Formula, Theory, Remark, Effective work function [eV]
Si3Mn/Al2O3 stack, ML-r²SCAN, a learned potential made the glass; this method failed a lab check, 4.1
crystalline IrAlN2/ZrO2 stack, ML-r²SCAN, a learned potential made the glass; this method failed a lab check, 4.1
"Sr3Hf/HfSiO4 stack, with 4.5 interfacial O atoms per nm²", ML-r²SCAN, a learned potential made the glass; this method failed a lab check, 3.7
crystalline Pt3V/ZrO2 stack, ML-r²SCAN, a learned potential made the glass; this method failed a lab check, 4.7
"Al3Hf/ZrO2 stack, with 2 interfacial O atoms per nm²", ML-r²SCAN, a learned potential made the glass; this method failed a lab check, 3.7
crystalline Ti3WN4/Al2O3 stack, ML-r²SCAN, a learned potential made the glass; this method failed a lab check, 3.4
Bi3Ti/HfO2 stack, ML-r²SCAN, a learned potential made the glass; this method failed a lab check, 4.0
largely disordered SiTl/HfO2 stack, ML-r²SCAN, a learned potential made the glass; this method failed a lab check, 3.8
W3Ti/Al2O3 stack, ML-r²SCAN, a learned potential made the glass; this method failed a lab check, 3.9
Zr3Y/SiO2 stack, ML-r²SCAN, a learned potential made the glass; this method failed a lab check, 3.4
crystalline Nb3ZrN4/ZrO2 stack, ML-r²SCAN, a learned potential made the glass; this method failed a lab check, 3.6
largely disordered FeCa/Al2O3 stack, ML-r²SCAN, a learned potential made the glass; this method failed a lab check, 3.2